These calculated values have been blurred a little, so none is exact

Formula & Space group & Case & Functional & Remark & Result \\
\hline
SiO2 & P3221 & C migration by the vacancy mechanism, α-quartz, on O's site, paired with a vacancy of O, charge 0, unpaired electrons: 2 & approximate DFT-r2SCAN & The r2SCAN search in the smaller supercell gave a path whose top lies 0.2 eV above this path's highest saddle in that same cell & 3D migration barrier 4.31 eV \\
hcp Ru & P63/mmc, hexagonal & vacancy-mediated Ti diffusion on the Ru sublattice & approximate DFT-r2SCAN & - & 3D migration barrier 2.11 eV \\
GaN & P63mc & Mn migration by the interstitial mechanism, wurtzite, charge +2, unpaired electrons: 5 & approximate DFT-r2SCAN & - & barrier to migration along the (0 0 1) plane 1.66 eV \\
monoclinic HfO2 & P21/c, monoclinic & Na diffusing interstitially, charge state +1 & approximate DFT-r2SCAN & - & barrier to migration along the (-1 0 2) plane 3.45 eV \\
zinc blende GaP & F-43m, cubic & Ge diffusing interstitially, charge state 0 & approximate DFT-HSE06 & - & 3D migration barrier 0.84 eV \\